Estimates, from a fitted model

# ML-estimated volume per atom [Å^3]; ML-estimated highest Γ-point phonon frequency [THz]; ML-estimated thermal conductivity [W/mK]; ML-estimated Debye temperature [K]
LiP$_3$N$_5$ = 10.21 36 17.4 780
F$_6$FeMn = 12.78 18 3.42 350
CuTe3H6C3Br = 17.08 92 1.56 170
RbEuSnS$_4$ = 27.7 11 1.16 180
NdPrI$_4$ = 38.0 4.9 0.99 130
PbSi$_3$ = 23.7 14 11.2 300
Gd$_{15}$Pb$_4$ (I$\bar{4}$3d) = 30.9 3.7 3.57 170
AlH$_2$Ga$_3$Te = 20.0 43 2.97 250
NbAg$_7$Te$_6$ = 26.8 6.4 0.342 140
HfS$_{1.8}$O$_{0.2}$ = 21.3 13 3.55 240
H4CuCl3N = 13.56 71 1.14 250
BaAlCu$_2$ = 22.9 9.0 24.2 210
Ca8Ga4Cu3N5 = 18.04 16 13.8 390
Cs$_2$RuCuF$_6$ (Fm$\bar{3}$m) = 16.37 16 0.92 220
Er$_2$H$_2$Si = 15.37 29 7.5 370
Ca$_3$TiAs$_6$Zn$_2$Si$_2$O$_{20}$ = 13.77 29 1.55 400
KDyNiSO$_6$ = 12.89 35 2.48 400
ScO = 11.30 13 36.9 670
K$_2$PtI$_3$ = 38.5 5.4 0.63 120
AgScTe$_2$ = 26.8 6.3 1.00 180
Ni3Bi4H12C6O24 = 10.33 84 1.41 360
Tb$_2$MnIn$_2$Rh$_5$ (P4/mbm) = 17.54 7.6 21.3 270
Ca$_3$YRu$_2$O$_9$ = 12.35 22 2.79 470
EuPd$_2$MoO$_7$ = 13.31 25 2.85 310
Sr$_3$Zn$_2$As$_2$H$_4$SiO$_{14}$ = 11.50 57 1.28 410
C$_{10}$H$_8$FeP$_6$O$_4$ = 13.77 89 3.47 270
Al$_9$Si$_{13}$ = 18.18 13 21.1 510
La4Mn3Co2O14 = 11.67 20 2.77 400
Sr4Al2H22CO20 = 9.45 110 1.10 410
V$_4$Zn$_3$H$_{24}$C$_6$N$_2$O$_{12}$ = 9.20 91 1.74 380
Pr$_2$CdS$_4$ = 25.0 9.7 1.59 250
Ru$_3$Si$_2$ = 13.06 13 9.7 420